Surrogate-model predictions

crystal	space group	system	theory	result
monoclinic hafnium dioxide	P2<sub>1</sub>/c	Al–Cu complex (Al<sub>Hf</sub>–Cu<sub>i</sub>)	ML-HSE06	binding energy for Al<sub>Hf</sub><sup>0</sup> + Cu<sub>i</sub><sup>2+</sup> → (Al<sub>Hf</sub>–Cu<sub>i</sub>)<sup>2+</sup> (isolated defects minus complex) 1.5 eV
3C-SiC	F-43m	Al on C's site next to As on Si's site	surrogate HSE06	binding energy for Al<sub>C</sub><sup>0</sup> + As<sub>Si</sub><sup>1+</sup> → (Al<sub>C</sub>–As<sub>Si</sub>)<sup>1+</sup> (isolated defects minus complex) 0.78 eV